Surrogate-model predictions

{"compound": "CoS₂(100)/RuS₂(100) interface", "method": "ML-predicted r²SCAN+rVV10", "remark": "this method failed a lab check: work of separation", "ideal work of separation (W_sep) [J/m2]": 1.41}
{"compound": "ZnSnAs₂(100)/SrS(100) interface", "method": "ML-predicted r²SCAN+rVV10", "ideal work of separation (W_sep) [J/m2]": 0.62}